Surrogate-model predictions

Crystal	Symmetry	Case	Theory	Remark	Result
InGaZnO4 (IGZO)	P2/m	S-on-O substitution adjacent to an O antisite on the In site, an ordered alloy	surrogate HSE	shallow levels aren't counted	transition level (+1/+3) above E_v 1.35 eV
h-boron nitride	P6_3/mmc	N vacancy adjacent to a Nb-on-B substitution	ML-HSE	shallow levels aren't counted	triple donor level (+2/+3) above E_v 0.33 eV